Surrogate-model predictions

We ran estimated r2SCAN+rVV10 on cubic Fe(100) grown on orthorhombic CaZrO3(010) (remark: this method failed a lab check: work of separation) and found that its work of separation per unit area is 2.1 J/m².

We ran estimated r2SCAN+rVV10 on Cmcm Fe3Al2Si4(010) on Fd-3m Bi2Ru2O7(110) and found that its work of separation per unit area is 3.91 J/m².

When cubic SrPd2(100) grown on cubic ZrMo2(100) is calculated with estimated r2SCAN+rVV10, the work of separation per unit area is 3.97 J/m².

When tetragonal Ta2Ni(110) grown on hexagonal Mg(0001) is calculated with estimated r2SCAN+rVV10, the work of separation per unit area is 2.89 J/m².

We ran estimated r2SCAN+rVV10 on cubic RhSi(110) grown on hexagonal Pt2Ge(10-10) and found that its work of separation per unit area is 3.11 J/m².

We ran estimated r2SCAN+rVV10 on P63/mmc Hf(10-11) on P-6m2 NbN(10-10) and found that its work of separation per unit area is 4.22 J/m².

When P213 PdGa(100) on P63/mmc Ti(0001) is calculated with estimated r2SCAN+rVV10, the work of separation per unit area is 3.65 J/m².

We ran estimated r2SCAN+rVV10 on L10 NbIr(101) grown on α-BiTaO4(010) (remark: this method failed a lab check: work of separation) and found that its work of separation per unit area is 2.05 J/m².

We ran estimated r2SCAN+rVV10 on tetragonal Sn(100) grown on hexagonal ZnO(0001)B (remark: this method failed a lab check: work of separation) and found that its work of separation per unit area is 1.46 J/m².

We ran estimated r2SCAN+rVV10 on TiSi2(111) (Fddd) grown on orthorhombic BaPd(111) and found that its work of separation per unit area is 1.97 J/m².

We ran estimated r2SCAN+rVV10 on I4/mcm CoSn2(101) on I4/mcm Co2B(101) and found that its work of separation per unit area is 2.94 J/m².

We ran estimated r2SCAN+rVV10 on I-43d Cu15Si4(100) on Fm-3m SrS(100) (remark: this method failed a lab check: work of separation) and found that its work of separation per unit area is 0.95 J/m².

When tetragonal TaO2(110) grown on tetragonal FeNi(001) is calculated with estimated r2SCAN+rVV10, the work of separation per unit area is 2.27 J/m².

We ran estimated r2SCAN+rVV10 on cubic LaSe(100) grown on cubic RuAl(110) and found that its work of separation per unit area is 2.32 J/m².

When fcc Cu(110) grown on rock-salt TbAs(100) is calculated with estimated r2SCAN+rVV10, the work of separation per unit area is 1.89 J/m².

We ran estimated r2SCAN+rVV10 on R-3m Bi(01-12) on P63mc MgTe(10-10) (remark: this method failed a lab check: work of separation) and found that its work of separation per unit area is 0.36 J/m².